Values estimated by a neural network for known or invented materials (not first-principles results).

Q: What does ML-r2SCAN+rVV10 give for CdGeI4 in C2/m, monoclinic?
A: The electron density-of-states effective mass is 0.68 m0.

Task: estimate the ML-r2SCAN+U and HSE06 result for Cs4ScNi3BiO10 in Pnma.
Answer: RI 1.94